# Learned estimates of DFT results for materials that may not exist

Q: What does ML-r2SCAN give for Si20.8Mg17.6Ti2.5O49.1N10.1 glass (remark: a learned potential made the glass)?
A: The estimated E_g (with band tails) is 2.7 eV.

Q: What does ML-r²SCAN+rVV10 give for arsenic-selenium-sulfur glass (55 at.% As, 35 at.% Se and 10 at.% S) (remark: a learned potential made the glass)?
A: The energy of formation ΔE_f is 0.0 eV atom⁻¹.

Task: estimate the ML-r2SCAN result for RbLuBeS3 (Cmcm).
Answer: r2SCAN electronic dielectric constant 4.3

Q: What does ML-r²SCAN+rVV10 give for PuRhF6·4H2O (P21/c)?
A: The estimated bandgap energy is 1.0 eV.

Task: estimate the ML model of a learned potential result for gallium-silicon-antimony-tellurium-sulfur glass (6 at.% Ga, 14 at.% Si, 30 at.% Sb, 33 at.% Te and 17 at.% S).
Answer: mass density (ρ) 4.7 g/cm^3

Task: estimate the ML-r²SCAN+rVV10 result for MgBeH4 (I41/amd).
Answer: K_0 55 GPa

Q: What does ML-HSE06 with spin–orbit coupling give for Al0.5625Ga0.4375N/In0.3125Ga0.6875N on Al0.5Ga0.5N(10−10) (remark: this method failed a lab check)?
A: The VBO (Al0.5625Ga0.4375N − In0.3125Ga0.6875N) is -0.8 eV.

Q: What does ML-r2SCAN give for a (110) slab of Pd6NiSb (P4/nmm, No. 129)?
A: The workfunction is 4.7 eV.

Q: What does ML-r2SCAN give for the ZrZn2–CdS(10-10) interface?
A: The specific interface energy γ_i is -0.3 J m-2.

Task: estimate the ML-r²SCAN+rVV10 result for Fm-3m HfB12(111) on P6/mmm ThIr5(0001) (remark: this method failed a lab check).
Answer: separation work 6.2 J m-2

Task: estimate the ML-HSE06 with spin–orbit coupling result for Cd0.0625Mg0.9375Se/In0.5625Al0.4375As0.9375P0.0625 on AlAs0.75Sb0.25(001) (remark: this method failed a lab check).
Answer: VBO (Cd0.0625Mg0.9375Se − In0.5625Al0.4375As0.9375P0.0625) -1.6 eV

Task: estimate the ML-r²SCAN+rVV10 result for a film of F-43m ScNiBi(110) on Fm-3m KI(100) (remark: this method failed a lab check).
Answer: separation work 0.4 J m-2